Properties predicted by machine learning (not simulated directly).

| crystal | space group | method | result |
|---|---|---|---|
| hexagonal C1 N2 Na1 Nb2 | #194 | ML-DFT-r2SCAN | plasma frequency ωp 3.55 eV |
| (10-11) rhombohedral Co2 Fe1 Sc1 surface | #166 | ML-DFT-r2SCAN | workfunction 3.28 eV |